Properties predicted by machine learning for real and hypothetical materials:

[ML-r²SCAN+rVV10 with HSE06 band edges] Pt (100)/ML BiOI contact (remark: this method failed a lab check): barrier height Φ_Bn = -0.2 eV
[ML-r²SCAN+rVV10 with HSE06 band edges] monolayer Bi2Te3 on In(001) (remark: this method failed a lab check): barrier height Φ_Bn = -0.7 eV
[ML-r²SCAN+rVV10 with HSE06 band edges] monolayer SnS2 on Td-WTe2 (remark: this method failed a lab check): barrier height Φ_Bn = 0.3 eV
[ML-r²SCAN+rVV10 with HSE06 band edges] Ni (100)/ML SnS contact (remark: this method failed a lab check): barrier height Φ_Bn = 0.7 eV
[ML-r²SCAN+rVV10 with HSE06 band edges] 1T-TaS2/ML h-BN contact (remark: this method failed a lab check): barrier height Φ_Bn = 3.9 eV
[ML-r²SCAN+rVV10 with HSE06 band edges] NbSe2/ML MoTe2 contact (remark: this method failed a lab check): barrier height Φ_Bn = 1.4 eV
[ML-r²SCAN+rVV10 with HSE06 band edges] HfTe2/ML ZrS3 contact (remark: this method failed a lab check): barrier height Φ_Bn = 0.3 eV
[ML-r²SCAN+rVV10 with HSE06 band edges] monolayer SnSe on TiN(100) (remark: this method failed a lab check): barrier height Φ_Bn = 0.1 eV